Neural-network predictions for real and hypothetical materials (not calculations):

formula	functional	remark	work of separation [J/m²]
double-layer In₃Se₄	ML-r²SCAN+rVV10	this method failed a lab check	0.324
double-layer V₂Se	ML-r²SCAN+rVV10	this method failed a lab check	0.489